Machine-learning estimates, not calculations

{"compound": "Ta (110) in contact with HfSiO₄ (100) (zircon structure)", "method": "ML-estimated r2SCAN+rVV10", "remark": "this method failed a lab check: a work of adhesion's change between two substrates", "separation work [J/m2]": 1.6}
{"compound": "film of CuCl (110) [F4̄3m] on Sc₂S₃ (001) [Fddd]", "method": "ML-estimated r2SCAN+rVV10", "ideal work of separation (W_sep) [J/m2]": 1}